Task: estimate the ML-r²SCAN result for AsH6Rh in P-1.
Answer: electron band mass 0.54 m0